Estimated by a model fitted to DFT

surrogate HSE run on monoclinic hafnium(IV) oxide, oxygen-site bromine complexed with a vacant oxygen site (remark: shallow levels aren't counted) finished: transition level above valence band (-1/-2) = 5.49 eV